Estimated by a model fitted to DFT

ML-r2SCAN+rVV10 gives F-43m SiC(110) on I-42d CuAlS2(110) an interface separation energy of 1.68 J/m².